# Values estimated by a neural network for real and hypothetical materials (not first-principles results)

crystal & space group & theory & electronic polarisability [Å³ per formula unit] \\
\hline
KO$_{3}$U & Pnma & ML-r2SCAN+U and HSE06 & 10 \\